Properties predicted by machine learning for known or invented materials (not simulated directly)

[an ML model of a learned potential] a-As37Te63 (at.%): density = 5.49 g/cm^3
[ML-r2SCAN+rVV10] tetragonal Mg2SiTe4 (No. 121): isotropic average of the lattice thermal conductivity tensor at 300 K without isotopic disorder (phonon Boltzmann equation, r2SCAN meta-GGA) = 3.3 W/m·K
[ML-DD-RSH-CAM] Cu2CdSiS4 (Pmn21), Li on Cd's site (remark: further charges may be stable): charge-state transition level (-/0) referenced to the VBM = 0.42 eV
[ML-DFT (r2SCAN)] orthorhombic Nb6ZnGa3Ni3Mo11 (No. 58): predicted energy gap = 0.00 eV
[ML-r2SCAN with hybrid band edges] amorphous Ti0.8Y0.2O1.9 on InAs (remark: a learned potential made the glass; this method failed a lab check): conduction band discontinuity (Ti0.8Y0.2O1.9 relative to InAs) = 2.15 eV
[ML-r2SCAN on a learned potential's paths] monoclinic Si2CO2 (No. 4), carbon vacancy migration, ion charge: 3, path: the easiest: E_mig = 2.79 eV
[ML-DFT (r2SCAN)] (111)-oriented cubic Ca6Co2O surface (No. 225): surface formation energy = 0.60 J/m²
[ML-DFT (r2SCAN)] (101)-oriented tetragonal LiGaN2 surface (No. 122), from the bulk band edges: ionization potential (IP) = 4.47 eV
[ML-r2SCAN+rVV10 with HSE06 band edges] Fm-3m CaO(100) on P-4m2 Si3Ge(112) [diamond structure (110)]: valence band offset (CaO relative to Si3Ge) = -3.18 eV
[ML-DFT (r2SCAN)] monoclinic B2Te3 (No. 9): r2SCAN-calculated ε_inf = 10.4
[ML-DFT (r2SCAN)] orthorhombic La2PdZn3Ga4 (No. 65): compression modulus = 85 GPa
[ML-r2SCAN+rVV10] ScRuCuTe (F-43m): bare plasma frequency ωpl = 2.50 eV